Estimates, from a fitted model

# ML-estimated static dielectric constant; ML-estimated total thermal conductivity [W/(cm K)]
Rb2TeMo3O12: 17, 0.0118
Ca2TlTeF9: 9, 0.0070
Ba5Ca3Nb4Os3O24: 30, 0.0194
Gd2Zr2O5Te2: 24, 0.0231
Sc0.24Al0.76N (P63mc, No. 186): 13, 0.127
BaCa(MoO4)2: 10, 0.0304
Ba1.92Nd0.032Y0.008Ce0.04MgGe2O7: 9, 0.0201
GdTaGeO6: 22, 0.0351